Estimated by a model fitted to DFT

## hexagonal La2O3, Fe_La substitution paired with Si at an O site
surrogate HSE06 results
remark: shallow levels aren't counted
ε(+3/+1) referenced to the valence band edge: 2.84 eV

## antiferrodistortive SrTiO3, Hf_Sr-Hf_Sr pair
surrogate HSE06 results
E_B (neutral): 0.08 eV